ML estimates for possibly hypothetical materials (not calculations):

Formula & Symmetry & System & Method & Remark & Result \\
\hline
orthorhombic BaCaMgSe$_{3}$ & Cmcm & Ba$_\text{Ca}$ center, in the growth that favours it most & ML-r2SCAN+rVV10 with HSE06 band edges & further charges may be stable & formation energy (E$_{F}$ = E$_{g}$/2) 0.77 eV \\
tetragonal BaScON & P4/nmm & N$_\text{i}$ center, in the growth that favours it most & ML-r2SCAN with HSE06 band edges & further charges may be stable & formation energy (E$_{F}$ = E$_{g}$/2) 2.35 eV \\
PrNdMnZnF12 & Pm & Tb on Mn's site, in the growth that favours it most & ML-r2SCAN with HSE06 band edges & further charges may be stable & formation energy (E$_{F}$ = E$_{g}$/2) 2.29 eV \\
cubic BrPtAs & F$\bar{4}$3m & Sn$_\text{As}$ center, in the growth that favours it most & ML-r2SCAN with HSE06 band edges & further charges may be stable & formation energy (E$_{F}$ = E$_{g}$/2) 0.78 eV \\
tetragonal ordered InAs$_{0.5}$P$_{0.5}$ & P$\bar{4}$m2 & Al$_\text{In}$ center, in the growth that favours it most & ML-r2SCAN+rVV10 with HSE06 band edges & further charges may be stable & formation energy (E$_{F}$ = E$_{g}$/2) 0.05 eV \\
monoclinic Ca$_{4}$GeN$_{4}$ & P2$_{1}$/c & H$_\text{i}$ center & an ML model of the study of a defect (r2SCAN, against HSE06's band edges) & further charges may be stable & defect formation energy at mid-gap under the most favorable growth conditions 0.18 eV \\
HgGa4P4S & R3m & Hg vacancy, in the growth that favours it most & ML-r2SCAN+rVV10 with HSE06 band edges & further charges may be stable & formation energy (E$_{F}$ = E$_{g}$/2) 0.60 eV \\
rhombohedral LuBiO$_{3}$ & R$\bar{3}$ & O$_\text{i}$ center, in the growth that favours it most & ML-r2SCAN with HSE06 band edges & further charges may be stable & formation energy (E$_{F}$ = E$_{g}$/2) 0.10 eV \\
orthorhombic Cd$_{3}$BeO$_{4}$ & Pmn2$_{1}$ & Nb$_\text{i}$ center & an ML model of the study of a defect (r2SCAN, against HSE06's band edges) & further charges may be stable & defect formation energy at mid-gap under the most favorable growth conditions 0.25 eV \\
tetragonal MgBi$_{2}$O$_{4}$ & P4$_{2}$/mbc & N$_\text{O}$ center, in the growth that favours it most & ML-r2SCAN with HSE06 band edges & further charges may be stable & formation energy (E$_{F}$ = E$_{g}$/2) 3.25 eV \\
GaVO4 & I-4 & Mg on Ga's site, in the growth that favours it most & ML-r2SCAN with HSE06 band edges & further charges may be stable & formation energy (E$_{F}$ = E$_{g}$/2) 1.46 eV \\
NaSrSnNbO6 & P21 & Sr vacancy, in the growth that favours it most & ML-r2SCAN+rVV10 with HSE06 band edges & further charges may be stable & formation energy (E$_{F}$ = E$_{g}$/2) 1.43 eV \\
rhombohedral ordered Mg$_{0.5}$Zn$_{0.5}$Te$_{0.5}$S$_{0.5}$ & R3m & Mg$_\text{Zn}$ center, in the growth that favours it most & ML-r2SCAN with HSE06 band edges & further charges may be stable & formation energy (E$_{F}$ = E$_{g}$/2) 0.13 eV \\
Mg5Ag2Sb4 & I-42m & Ag on Mg's site, in the growth that favours it most & ML-r2SCAN with HSE06 band edges & further charges may be stable & formation energy (E$_{F}$ = E$_{g}$/2) 0.19 eV \\
rhombohedral ZnAlPS & R3m & Mg$_\text{Al}$ center & an ML model of the study of a defect (r2SCAN, against HSE06's band edges, with one trapped carrier's self-interaction removed) & further charges may be stable & defect formation energy at mid-gap under the most favorable growth conditions 1.03 eV \\
cubic ordered Ga$_{0.25}$Al$_{0.75}$N & P$\bar{4}$3m & Si$_\text{N}$ center, in the growth that favours it most & ML-r2SCAN with HSE06 band edges & further charges may be stable & formation energy (E$_{F}$ = E$_{g}$/2) 7.29 eV \\
cubic ordered In$_{0.75}$Ga$_{0.25}$As & P$\bar{4}$3m & Cu$_\text{i}$ center & an ML model of the study of a defect (r2SCAN+rVV10, against HSE06's band edges) & further charges may be stable & defect formation energy at mid-gap under the most favorable growth conditions 0.85 eV \\
trigonal zinc iodide & P$\bar{3}$m1 & Te$_\text{I}$ center & an ML model of the study of a defect (r2SCAN+rVV10, against HSE06's band edges) & further charges may be stable & defect formation energy at mid-gap under the most favorable growth conditions 0.64 eV \\
Cu2ZnGeS4 & Pmn21 & Ge on Cu's site, in the growth that favours it most & ML-r2SCAN with HSE06 band edges & further charges may be stable & formation energy (E$_{F}$ = E$_{g}$/2) 2.10 eV \\
orthorhombic RbKS & Pnma & Ba$_\text{Rb}$ center, in the growth that favours it most & ML-r2SCAN+rVV10 with HSE06 band edges & further charges may be stable & formation energy (E$_{F}$ = E$_{g}$/2) -0.35 eV \\
hexagonal YCuO$_{2}$ & P6$_{3}$/mmc & Cu$_\text{Y}$ center, in the growth that favours it most & ML-r2SCAN with HSE06 band edges & further charges may be stable & formation energy (E$_{F}$ = E$_{g}$/2) 0.65 eV \\
orthorhombic SrPdS$_{2}$ & Cmcm & Pd$_\text{Sr}$ center, in the growth that favours it most & ML-r2SCAN+rVV10 with HSE06 band edges & further charges may be stable & formation energy (E$_{F}$ = E$_{g}$/2) 1.35 eV \\
rhombohedral ScSb$_{3}$S$_{6}$ & R$\bar{3}$m & S$_\text{i}$ center, in the growth that favours it most & ML-r2SCAN+rVV10 with HSE06 band edges & further charges may be stable & formation energy (E$_{F}$ = E$_{g}$/2) 0.93 eV \\
orthorhombic MnCd$_{2}$S$_{3}$ & Imm2 & Cd$_\text{i}$ center, in the growth that favours it most & ML-r2SCAN with HSE06 band edges & further charges may be stable & formation energy (E$_{F}$ = E$_{g}$/2) 1.35 eV \\
rhombohedral ordered Mg$_{0.5}$Zn$_{0.5}$O & R$\bar{3}$m & Cl$_\text{O}$ center, in the growth that favours it most & ML-r2SCAN with HSE06 band edges & further charges may be stable & formation energy (E$_{F}$ = E$_{g}$/2) 1.96 eV \\
chalcopyrite BeSiP$_{2}$ & - & H$_\text{i}$ center, in the growth that favours it most & ML-r2SCAN with HSE06 band edges & further charges may be stable & formation energy (E$_{F}$ = E$_{g}$/2) 1.88 eV \\
L-Mg$_{2}$NF & - & Al$_\text{Mg}$ center, in the growth that favours it most & ML-r2SCAN with HSE06 band edges & further charges may be stable & formation energy (E$_{F}$ = E$_{g}$/2) 0.49 eV \\
RbNbO3 & C2/m & interstitial H, in the growth that favours it most & ML-r2SCAN with HSE06 band edges & further charges may be stable & formation energy (E$_{F}$ = E$_{g}$/2) 0.01 eV \\
hexagonal tungsten diselenide & P6$_{3}$/mmc & vanadium-for-tungsten substitution, in the growth that favours it most & ML-r2SCAN+rVV10 with HSE06 band edges & further charges may be stable & formation energy (E$_{F}$ = E$_{g}$/2) -0.19 eV \\
orthorhombic barium gallate & Cmcm & Pd$_\text{Ga}$ center & an ML model of the study of a defect (r2SCAN, against HSE06's band edges, with one trapped carrier's self-interaction removed) & further charges may be stable & defect formation energy at mid-gap under the most favorable growth conditions 0.86 eV \\
tetragonal strontium orthotitanate & I4/mmm & Sr$_\text{Ti}$ center, in the growth that favours it most & ML-r2SCAN with HSE06 band edges & further charges may be stable & formation energy (E$_{F}$ = E$_{g}$/2) 3.55 eV \\
monoclinic potassium tetrathionate & Cc & N$_\text{O}$ center, in the growth that favours it most & ML-r2SCAN with HSE06 band edges & further charges may be stable & formation energy (E$_{F}$ = E$_{g}$/2) 3.42 eV \\